Neural-network predictions for known or invented materials:

Calculations on AlGaSb$_{2}$(110) covered by TiAl$_{3}$ with ML-r2SCAN yield an interfacial energy of 1.2 J m-2.
With ML-r2SCAN, we obtain for GaP(110) covered by ZrNi$_{2}$Si$_{2}$ an interfacial energy of 1.0 J m-2.
With ML-r2SCAN, we obtain for VPt2 on InAlAs2(001) an interfacial energy of 0.7 J m-2.
Calculations on GaAs(001) covered by Ta$_{2}$C with ML-r2SCAN yield an interfacial energy of 1.2 J m-2.
With ML-r2SCAN, we obtain for AlAs(001) covered by ScPd$_{2}$Ga an interfacial energy of 0.5 J m-2.
Calculations on MoIr on InP(110) with ML-r2SCAN yield an interfacial energy of 1.0 J m-2.
Calculations on Si(111) covered by Ti$_{3}$Au, with Sn segregated at the interface with ML-r2SCAN yield an interfacial energy of 0.2 J m-2.
With ML-r2SCAN, we obtain for Zr2Pd on AlGaN2(10-10) an interfacial energy of -0.6 J m-2.